According to ML-r2SCAN, ZnCoFe4O8 (F-43m) has a low-frequency dielectric constant of 16.3.

At the ML-r²SCAN and r²SCAN+rVV10 level, ordered GaTe0.75Se0.25 (P6_3/mmc) shows a low-frequency dielectric constant of 10.2.

According to ML-r²SCAN+U and HSE06, YMnF5 (C2/c) has a low-frequency dielectric constant of 8.2.

According to ML-r2SCAN, Na2Si2S5 (Cmcm) has a low-frequency dielectric constant of 8.2.